Estimates for ideal, clean interfaces

SiC(110) [F-43m] grown on Rb<sub>2</sub>Te(110) [Fm-3m]; estimated r2SCAN+rVV10; separation work 0.85 J/m2
Zn(0001) on LaAlO3(10−14) (rhombohedral perovskite structure); estimated r2SCAN+rVV10 (remark: this method failed a lab check: a work of adhesion's change between two substrates); ideal work of separation (W<sub>sep</sub>) 0.81 J/m2
Nb<sub>2</sub>Se(100) [C2/m] grown on YOF(0001) [R-3m]; estimated r2SCAN+rVV10 (remark: this method failed a lab check: work of separation); separation work 0.53 J/m2
LaSb(100) [Fm-3m] grown on CuAu(110) [P4/mmm]; estimated r2SCAN+rVV10; separation work 1.74 J/m2
Pbcn W2C(010) on P63/mmc PtSb(10-10); estimated r2SCAN+rVV10; separation work 2.55 J/m2
NbIr<sub>3</sub>(111) [Pm-3m] grown on SrAg<sub>5</sub>(10-10) [P6/mmm]; estimated r2SCAN+rVV10; separation work 2.69 J/m2
Pm-3m YbIn(111) on Pmc21 InGaN2(100) [wurtzite (11-20)]; estimated r2SCAN+rVV10 (remark: this method failed a lab check: work of separation); separation work 2.14 J/m2
PtSn(10-11) [P6<sub>3</sub>/mmc] grown on NbGa<sub>3</sub>(101) [I4/mmm]; estimated r2SCAN+rVV10; separation work 2.68 J/m2
Ir(001) on HfSi<sub>2</sub>(111) (C49 structure); estimated r2SCAN+rVV10 (remark: this method has passed no lab check, and failed one on pairs that react); ideal work of separation (W<sub>sep</sub>) 5.31 J/m2
TiAl(101) [P4/mmm] grown on GdScO<sub>3</sub>(110) [Pnma]; estimated r2SCAN+rVV10 (remark: this method failed a lab check: work of separation); separation work 2 J/m2
LaCd(110) [Pm-3m] grown on Ac(100) [Fm-3m]; estimated r2SCAN+rVV10; separation work 1.46 J/m2
AlP(110) [F-43m] grown on BaF<sub>2</sub>(110) [Fm-3m]; estimated r2SCAN+rVV10; separation work 0.85 J/m2
P63/mmc PtSb(10-11) on Cmcm TaB(001); estimated r2SCAN+rVV10; separation work 3.7 J/m2
LaOS(201) [Cmce] grown on Tl<sub>2</sub>O(0001) [R-3m]; estimated r2SCAN+rVV10; separation work 0.42 J/m2
YGe(001) [Cmcm] grown on ErAs(100) [Fm-3m]; estimated r2SCAN+rVV10; separation work 1.25 J/m2
Ti<sub>2</sub>GaN(0001) [P6<sub>3</sub>/mmc] grown on K<sub>2</sub>Te(111) [Fm-3m]; estimated r2SCAN+rVV10 (remark: this method failed a lab check: work of separation); separation work 1.02 J/m2
Nb<sub>5</sub>Si<sub>3</sub>(100) [I4/mcm] grown on Bi<sub>2</sub>Ru<sub>2</sub>O<sub>7</sub>(100) [Fd-3m]; estimated r2SCAN+rVV10; separation work 3.46 J/m2
Cr<sub>5</sub>B<sub>3</sub>(112) [I4/mcm] grown on Ba<sub>2</sub>Bi<sub>2</sub>O<sub>5</sub>(100) [P2<sub>1</sub>/c]; estimated r2SCAN+rVV10 (remark: this method failed a lab check: work of separation); separation work 2.58 J/m2
NbN(100) [Fm-3m] grown on LaSe(100) [Fm-3m]; estimated r2SCAN+rVV10; separation work 1.25 J/m2
Mg<sub>2</sub>PN<sub>3</sub>(100) [Cmc2<sub>1</sub>] grown on Mg<sub>2</sub>Sn(111) [Fm-3m]; estimated r2SCAN+rVV10; separation work 0.93 J/m2
FeNi<sub>3</sub>(100) [Pm-3m] grown on Mo<sub>3</sub>Al<sub>2</sub>C(100) [P4<sub>1</sub>32]; estimated r2SCAN+rVV10; separation work 4.74 J/m2
YOF(01-12) [R-3m] grown on Mg<sub>2</sub>Si(111) [Fm-3m]; estimated r2SCAN+rVV10; separation work 0.88 J/m2
NiB(010) [Cmcm] grown on Ti<sub>3</sub>Ge(110) [I-4]; estimated r2SCAN+rVV10; separation work 3.37 J/m2
Ba<sub>2</sub>HfS<sub>4</sub>(001) [I4/mmm] grown on Cu<sub>3</sub>NbS<sub>4</sub>(100) [P-43m]; estimated r2SCAN+rVV10; separation work 0.77 J/m2